Machine-learning estimates, not calculations

Task: estimate the surrogate hybrid DFT (HSE06) result for Mg on Ga's site next to interstitial H in InGaZnO4 [P2/m] (an ordered alloy).
Answer: E_bind for (Mg_Ga–Hᵢ)[1+] formed from Mg_Ga[0] + Hᵢ[1+] (energy released on pairing) 0.29 eV

Q: What does ML-predicted hybrid DFT (HSE06) give for the Na_Zn–As_O complex in wurtzite ZnO?
A: The E_bind for (As_O–Na_Zn)[3+] formed from As_O[3+] + Na_Zn[1−] + h⁺ (energy released on pairing) is 3.22 eV.

Task: estimate the ML-hybrid DFT (HSE06) result for the Ti_La–B_La complex in hexagonal La₂O₃ [P3̄m1].
Answer: E_bind for (B_La–Ti_La)[0] formed from B_La[0] + Ti_La[0] (energy released on pairing) 0.4 eV

Task: estimate the surrogate hybrid DFT (HSE06) result for the Hᵢ–C_Zr complex in monoclinic ZrO₂ [P2₁/c].
Answer: E_bind for (C_Zr–Hᵢ)[1+] formed from C_Zr[0] + Hᵢ[1+] (energy released on pairing) 1.32 eV

Task: estimate the ML-estimated hybrid DFT (HSE06) result for the Mnᵢ–Mg_Al complex in corundum (Al₂O₃).
Answer: E_bind for neutral defects (energy released on pairing) 5.41 eV

Task: estimate the ML-predicted hybrid DFT (HSE06) result for Ta on Hf's site next to interstitial vanadium (V, which isn't a vacancy) in monoclinic HfO2 [P21/c].
Answer: E_bind for (Ta_Hf–vanadiumᵢ)[2+] formed from Ta_Hf[1+] + vanadiumᵢ[1+] (energy released on pairing) -0.02 eV

Q: What does ML-estimated hybrid DFT (HSE06) give for the Cuᵢ–Sc_Ga complex in wurtzite GaN?
A: The E_bind for (Sc_Ga–Cuᵢ)[2+] formed from Sc_Ga[0] + Cuᵢ[2+] (energy released on pairing) is 0.28 eV.

Task: estimate the ML-predicted hybrid DFT (HSE06) result for the P_O–Ga_Si complex in alpha-quartz SiO₂ [P3₂21].
Answer: E_bind for (Ga_Si–P_O)[0] formed from Ga_Si[1−] + P_O[1+] (energy released on pairing) 2.07 eV

Task: estimate the estimated hybrid DFT (HSE06) result for the V_As–Mo_Ga complex in CuAu-I ordered In₀.₅Ga₀.₅As (alloy with ordered site occupancy).
Answer: E_bind for (Mo_Ga–V_As)[2+] formed from Mo_Ga[1+] + V_As[1+] (energy released on pairing) -0.03 eV

Task: estimate the estimated hybrid DFT (HSE06) result for Be on Si's site next to Zn on Si's site in beta-Si3N4 [P63/m].
Answer: E_bind for (Be_Si–Zn_Si)[1+] formed from Be_Si[0] + Zn_Si[0] + h⁺ (energy released on pairing) 1.03 eV

Q: What does estimated hybrid DFT (HSE06) give for the Liᵢ–Sb_Si complex in c-Si?
A: The E_bind for EF at midgap (energy released on pairing) is -0.4 eV.

Task: estimate the ML-estimated hybrid DFT (HSE06) result for the Cᵢ–Se_As complex in cubic BAs.
Answer: E_bind for (Se_As–Cᵢ)[1+] formed from Se_As[1+] + Cᵢ[0] (energy released on pairing) 0.47 eV

Q: What does ML-hybrid DFT (HSE06) give for Ca on Al's site next to F on As's site in zinc-blende AlAs [F-43m]?
A: The E_bind for (Ca_Al–F_As)[1−] formed from Ca_Al[1−] + F_As[0] (energy released on pairing) is 1.41 eV.

Task: estimate the estimated hybrid DFT (HSE06) result for the O_N–Ag_B complex in c-BN.
Answer: E_bind for (Ag_B–O_N)[1−] formed from Ag_B[2−] + O_N[1+] (energy released on pairing) 3.32 eV

Q: What does ML-estimated hybrid DFT (HSE06) give for the Hᵢ–Te_C complex in diamond (C)?
A: The E_bind for EF at the VBM (energy released on pairing) is -1.48 eV.

Task: estimate the surrogate hybrid DFT (HSE06) result for the V_Te–C_Zn complex in ZnTe [F4̄3m].
Answer: E_bind for neutral defects (energy released on pairing) 1.04 eV

Task: estimate the ML-predicted hybrid DFT (HSE06) result for the S_Si–As_Si complex in 4H-SiC.
Answer: E_bind for EF at the VBM (energy released on pairing) -0.97 eV

Task: estimate the ML-estimated hybrid DFT (HSE06) result for the vanadium interstitial paired with Si incorporated on the Ge sublattice in argutite (GeO₂).
Answer: E_bind for (Si_Ge–vanadiumᵢ)[3+] formed from Si_Ge[0] + vanadiumᵢ[3+] (energy released on pairing) 0.31 eV

Task: estimate the surrogate hybrid DFT (HSE06) result for the Sc_Si–Ag_Hf complex in hafnon (HfSiO₄).
Answer: E_bind for (Ag_Hf–Sc_Si)[1+] formed from Ag_Hf[0] + Sc_Si[1+] (energy released on pairing) 1.12 eV

Q: What does ML-hybrid DFT (HSE06) give for the Oᵢ–Te_Ge complex in diamond-cubic Ge [Fd3̄m]?
A: The E_bind for EF at the CBM (energy released on pairing) is 0.11 eV.

Q: What does ML-predicted hybrid DFT (HSE06) give for the Ga_O–Cl_O complex in ceria (CeO₂)?
A: The E_bind for EF at midgap (energy released on pairing) is 0.24 eV.

Q: What does surrogate hybrid DFT (HSE06) give for the Feᵢ–Hf_Ga complex in beta-Ga₂O₃?
A: The E_bind for (Hf_Ga–Feᵢ)[2+] formed from Hf_Ga[1+] + Feᵢ[1+] (energy released on pairing) is -0.47 eV.

Q: What does ML-hybrid DFT (HSE06) give for the Cuᵢ–Re_Hf complex in ordered Hf₀.₅Zr₀.₅O₂ [Pc] (alloy with ordered site occupancy)?
A: The E_bind for (Re_Hf–Cuᵢ)[3−] formed from Re_Hf[2−] + Cuᵢ[1−] (energy released on pairing) is 0.84 eV.

Q: What does estimated hybrid DFT (HSE06) give for the Crᵢ–Li_W complex in 2H-WS₂ [P6₃/mmc]?
A: The E_bind for (Li_W–Crᵢ)[1+] formed from Li_W[1−] + Crᵢ[2+] (energy released on pairing) is 2.3 eV.